| Crystal | Symmetry | System | Functional | Remark | Result |
|---|---|---|---|---|---|
| BaSr2V3In5O18 | C2/c, monoclinic | (20-1)-oriented surface | ML-r²SCAN | - | surface energy γ 0.82 J/m2 |
| InTaO4 (010)/NiAl (110) interface | - | - | ML-r²SCAN+rVV10 with HSE06 band edges | - | n-type SBH 1.46 eV |
| elemental tin | I4_1/amd, tetragonal | dilute Al dopant | ML-r²SCAN | - | enthalpy of dissolution of the solute from its elemental form 0.38 eV |
| amorphous Al30.8Ge13.2O22.4N33.6 | - | - | ML-r²SCAN with HSE06's shift | a learned potential made the glass; this method failed a lab check | estimated optical gap E_opt from Tauc extrapolation 3.78 eV |
| PbLuCuTe3 | Cmcm, orthorhombic | - | ML-HSE | - | optical permittivity ε_opt 12.0 |
| SrMn4O5 | P-1, triclinic | (-111)-oriented surface | ML-r²SCAN+U | - | IP 3.59 eV |
| amorphous tungsten-nickel-zirconium (54 at.% W, 32 at.% Ni and 14 at.% Zr) | - | - | ML-r²SCAN | a learned potential made the glass; the modulus is about 15% above a fully relaxed glass's | Young modulus 162 GPa |
| MnPt3O6 | Cmmm | - | ML-r²SCAN+U and PBEsol+U | - | low-frequency dielectric constant 17.3 |
| β-AlInxGa1−xO3 (x = 0.25)/β-(AlxIn1−x)2O3 (x = 0.75) heterojunction, strained to β-Al0.75Ga1.25O3 (001) | - | - | an ML model of a dielectric-dependent hybrid+SOC | this method failed a lab check | conduction band step from β-AlIn0.25Ga0.75O3 to β-Al1.5In0.5O3 0.24 eV |
| Ge (001) covered by LuSi | - | - | ML-r²SCAN | - | specific interfacial energy 0.31 J/m2 |
| platinum | Fm-3m, cubic | dilute Cu dopant | ML-r²SCAN | - | enthalpy of dissolution of the solute from its elemental form -0.45 eV |
| ZrPd2In | Fm-3m, cubic | - | ML-r²SCAN | - | Drude plasma frequency 4.44 eV |
| InNiPtZn | I4/m | - | ML-r²SCAN | - | estimated bandgap 0.00 eV |
| YTaO4 (010)/TiAl (101) interface | - | - | ML-r²SCAN+rVV10 | this method failed a lab check | interfacial work of separation 1.22 J/m2 |
| ScNbZr2O8 | I-4m2, tetragonal | - | ML-HSE | - | optical permittivity ε_opt 4.83 |
| amorphous Mg58Hf30Ni12 oxide | - | - | ML-r²SCAN+rVV10 | a learned potential made the glass | dens. 5.90 g/cm^3 |
| Sc2O3 (100)/cubic C (100) interface | - | - | ML-r²SCAN+rVV10 with HSE06 band edges | - | valence band step from C to Sc2O3 -2.03 eV |
| amorphous Si30.2Mg8O48.8N13 | - | - | ML-r²SCAN | a learned potential made the glass | static dielectric constant 6.14 |
| amorphous B52Ti48 oxide | - | - | ML-r²SCAN+rVV10 | a learned potential made the glass | formation energy per atom (E_form) -2.89 eV per atom |
| K2Cu2CS4 | P2/c, monoclinic | - | ML-r²SCAN | - | effective hole mass 1.63 m0 |
| CaNiRuCu | Pmmm, orthorhombic | - | ML-r²SCAN | - | rigidity modulus 47.7 GPa |
| cadmium metaphosphate | P-31m, trigonal | - | ML-HSE | - | optical permittivity ε_opt 3.17 |
| Mg3GaBi2 | C2/m, monoclinic | - | ML-r²SCAN+rVV10 | - | Drude plasma frequency 3.75 eV |
| Mg3N2 | P63/mmc | (10-10) surface, from the bulk band edges | ML-HSE | - | IP 4.53 eV |
| K2CaF8 | Pnma | - | ML-r²SCAN+rVV10 | - | K_0 35.5 GPa |
| Cr | Im-3m | dilute Hf solute | ML-r²SCAN | - | enthalpy of dissolution of the solute from its elemental form 1.44 eV |
| Rh(111) on Hf-ended SrHfO3(101) (orthorhombic perovskite structure) | - | - | ML-r²SCAN+rVV10 with HSE06 band edges | - | n-type SBH 3.08 eV |
| Bi4FeAl7O18 | P2, monoclinic | - | ML-r²SCAN+U | - | ΔE_f -2.60 eV per atom |
| amorphous As39Sb29Ge8Te13Se11 | - | - | an ML model of a learned potential | - | dens. 5.37 g/cm^3 |
| Ga14H30CoN2O16 | P-1, triclinic | (100)-oriented surface | ML-r²SCAN+U+rVV10 | - | surface energy γ 0.35 J/m2 |
| Hf2Mg3ZrN6 | P-1, triclinic | - | ML-r²SCAN | - | estimated bandgap 1.59 eV |
| NaAs7 | Cmcm | (100) surface | an ML model of the study of adsorption in HSE06 (starting from r²SCAN+rVV10's structures) | - | HSE06 adsorption energy of CO 0.09 eV |